Properties predicted by machine learning

Q: What does ML-DFT-HSE06 give for a (20-1)-oriented surface of NiGeSeS2 (space group C2/m) (from the bulk band edges)?
A: The electron affinity (EA) is 4.54 eV.

Q: What does ML-DFT-HSE06 give for the (001) surface of SrZr(AsO4)2 (space group P-1) (from the bulk band edges)?
A: The electron affinity (EA) is 3.02 eV.

Q: What does ML-DFT-r2SCAN give for the (001) surface of BaMgS2 (space group I-42d) (from the bulk band edges)?
A: The electron affinity (EA) is 2.58 eV.

Q: What does ML-DFT-r2SCAN give for a (11-2)-oriented surface of Lu2Ta3InO12 (space group P2/c) (from the bulk band edges)?
A: The electron affinity (EA) is 3.28 eV.

Task: estimate the ML-DFT-HSE06 result for a (210)-oriented surface of cubic perovskite lead manganite (from the bulk band edges).
Answer: electron affinity (EA) 4.43 eV

Task: estimate the ML-r²SCAN+rVV10 result for a (010)-oriented surface of C8H24Sn6N7NiAs (space group P-1) (from the bulk band edges).
Answer: electron affinity (EA) 2.23 eV

Q: What does ML-DFT-HSE06 give for a (11-20)-oriented surface of CaMnF6 (space group R-3m) (from the bulk band edges)?
A: The electron affinity (EA) is 6.05 eV.

Q: What does ML-DFT-HSE06 give for a (110)-oriented surface of SrSi6N8 (space group Imm2) (from the bulk band edges)?
A: The electron affinity (EA) is 0.73 eV.